ML-r2SCAN+U gives a neutral oxygen vacancy in B8Ga3MgO24Ru4 (space group No. 148) (O-rich limit) a formation enthalpy of 4.93 eV.
ML-r2SCAN+rVV10 predicts that monolayer TiS3 on Fe(110) has a rigid work of separation of 3.70 J/m2.
ML-HSE06 hybrid DFT predicts that Ge2InLiO6 (space group No. 6) has a predicted band-gap energy of 4.14 eV.
ML-HSE06 hybrid DFT predicts that SmAlO3 (space group P-1) has an optical permittivity ε_opt of 3.29.
ML-r2SCAN+rVV10 predicts that Ca6Se5Te (space group No. 12) has a m_h* of 0.72 m_0.
ML-r2SCAN+rVV10 predicts that SrYMnSe4 (space group P-1) has a m_h* of 1.40 m_0.
ML-r2SCAN+rVV10 with HSE06 band edges predicts that Pnma MoO3(100) on R-3m Cs2O(0001) has a VBM of the film relative to the substrate of -2.40 eV.
ML-r2SCAN with hybrid band edges predicts that amorphous Be0.8Al0.2O1.1 on monolayer MoS2 (remark: a learned potential made the glass; this method failed a lab check) has a CBO (insulator relative to the semiconductor) of 3.52 eV.